Within ML-DFT-r2SCAN, CuZnAuF6 [C2/c] is found to have a G of 18.4 GPa.
Pnma NdGaO3(001) on R-3m CuInO2(01-12) was studied in ML-r2SCAN+rVV10 (remark: this method failed a lab check), where its separation work equals 1.53 J m-2.
In0.5Ga0.5As0.5625P0.4375/In0.5625Al0.4375As0.375P0.625 on GaAs(001) was studied in ML-HSE06 + spin-orbit coupling (remark: this method failed a lab check), where its VBO (In<sub>0.5</sub>Ga<sub>0.5</sub>As<sub>0.5625</sub>P<sub>0.4375</sub> − In<sub>0.5625</sub>Al<sub>0.4375</sub>As<sub>0.375</sub>P<sub>0.625</sub>) equals 0.33 eV.
triclinic C<sub>20</sub>H<sub>14</sub>Cl<sub>2</sub>N<sub>2</sub> [P-1, no. 2] was studied in ML-DFT-HSE06, where its estimated band gap E<sub>g</sub> equals 2.91 eV.